Estimates for ideal, clean interfaces

Within ML-predicted r2SCAN+rVV10, Mo-terminated SrMoO3 (001) (cubic perovskite structure) with a V (110) overlayer (remark: this method has passed no lab check, and failed one on pairs that react) is found to have a work of separation of 3.87 J/m². PtIn2 (111) grown on ThTe (110) was studied in ML-predicted r2SCAN+rVV10, where its work of separation equals 1.56 J/m². Within ML-predicted r2SCAN+rVV10, PtP2 (110) grown on Sb2Se3 (100) is found to have a work of separation of 0.76 J/m². Fm-3m Co(110) on R-3c AlF3(11-20) was studied in ML-predicted r2SCAN+rVV10 (remark: this method failed a lab check: work of separation), where its work of separation equals 0.5 J/m². Within ML-predicted r2SCAN+rVV10, IrGe (001) grown on ZnGa2Se4 (100) (remark: this method failed a lab check: work of separation) is found to have a work of separation of 1.02 J/m². Pm-3m LuPd(110) on P-62m TaN(11-20) was studied in ML-predicted r2SCAN+rVV10, where its work of separation equals 2.89 J/m². TiO2 (110) (P4_2/mnm) grown on tetragonal HfO2 (101) was studied in ML-predicted r2SCAN+rVV10, where its work of separation equals 1.76 J/m². Within ML-predicted r2SCAN+rVV10, P6/mmm AlB2(0001) on P6222 NbGe2(0001) is found to have a work of separation of 3.2 J/m². Immm V3B4(112) on Pnma PbBr2(001) was studied in ML-predicted r2SCAN+rVV10 (remark: this method failed a lab check: work of separation), where its work of separation equals 0.74 J/m². V3Si (111) grown on Na2O (111) was studied in ML-predicted r2SCAN+rVV10 (remark: this method failed a lab check: work of separation), where its work of separation equals 1.89 J/m². SrMg (110) grown on TiGe2 (111) was studied in ML-predicted r2SCAN+rVV10, where its work of separation equals 1.9 J/m². Re (10-11) grown on Cu2GeTe3 (010) was studied in ML-predicted r2SCAN+rVV10, where its work of separation equals 2.47 J/m².